* PtAs2 (platinum diarsenide) (#14): ML-r2SCAN slope of Eg versus pressure 27 meV/GPa
* K2Hg2(TeO3)Cl4 (#11): ML-r2SCAN shifted to the HSE06 gap direct absorption onset at α = 10 μm⁻¹ 4.34 eV